# Machine-learning estimates for known or invented materials (not calculations)

Q: What does ML-r²SCAN give for NaCaGa6As5O19 (space group Pc)?
A: The calculated density is 4.43 g/cm3.

Task: estimate the ML-r²SCAN result for tetragonal RbBaAg<sub>2</sub>Se<sub>4</sub> (space group I4mm).
Answer: calculated density 5.62 g/cm3